Q: What does ML-r²SCAN give for the Sr3W/a-ZrO2 interface (remark: a learned potential made the glass)?
A: The unrelaxed work of separation is 3.10 J/m².

Q: What does ML-r²SCAN give for crystalline MoTiN2 on amorphous HfSiO4 (remark: a learned potential made the glass)?
A: The unrelaxed work of separation is 1.12 J/m².

Q: What does ML-r²SCAN give for crystalline Mo3WN4 on amorphous HfO2 with 4.5 O/nm² between them (remark: a learned potential made the glass)?
A: The unrelaxed work of separation is 3.78 J/m².

Q: What does ML-r²SCAN give for the Lu/a-ZrO2 interface (remark: a learned potential made the glass)?
A: The unrelaxed work of separation is 5.23 J/m².

Task: estimate the ML-r²SCAN result for the crystalline Ti3AlN4/a-Al2O3 interface, with 7 interfacial O atoms per nm² (remark: a learned potential made the glass).
Answer: unrelaxed work of separation 4.42 J/m²

Q: What does ML-r²SCAN give for the VCu/a-Al2O3 interface (remark: a learned potential made the glass)?
A: The unrelaxed work of separation is 1.44 J/m².

Q: What does ML-r²SCAN give for the crystalline Sc/a-Al2O3 interface, with 2 interfacial O atoms per nm² (remark: a learned potential made the glass)?
A: The unrelaxed work of separation is 4.30 J/m².

Task: estimate the ML-r²SCAN result for the Pd3Sc/a-SiO2 interface (remark: a learned potential made the glass).
Answer: unrelaxed work of separation 1.06 J/m²

Task: estimate the ML-r²SCAN result for the Zn3Cu/a-ZrO2 interface, with 4.5 interfacial O atoms per nm² (remark: a learned potential made the glass).
Answer: unrelaxed work of separation 3.03 J/m²

Task: estimate the ML-r²SCAN result for the crystalline LuTl/a-HfO2 interface (remark: a learned potential made the glass).
Answer: unrelaxed work of separation 3.20 J/m²

Task: estimate the ML-r²SCAN result for crystalline Mo3ZrN4 on amorphous ZrO2 with 7 O/nm² between them (remark: a learned potential made the glass).
Answer: unrelaxed work of separation 3.85 J/m²

Q: What does ML-r²SCAN give for crystalline Ru3ZrN4 on amorphous ZrO2 (remark: a learned potential made the glass)?
A: The unrelaxed work of separation is 2.28 J/m².

Q: What does ML-r²SCAN give for BeCa on amorphous ZrO2 (remark: a learned potential made the glass)?
A: The unrelaxed work of separation is 3.27 J/m².

Task: estimate the ML-r²SCAN result for the crystalline Sc3Zr/a-HfO2 interface (remark: a learned potential made the glass).
Answer: unrelaxed work of separation 4.42 J/m²

Q: What does ML-r²SCAN give for the crystalline ZrN/a-SiO2 interface (remark: a learned potential made the glass)?
A: The unrelaxed work of separation is 1.42 J/m².

Task: estimate the ML-r²SCAN result for the Sr3Hf/a-Al2O3 interface (remark: a learned potential made the glass).
Answer: unrelaxed work of separation 2.68 J/m²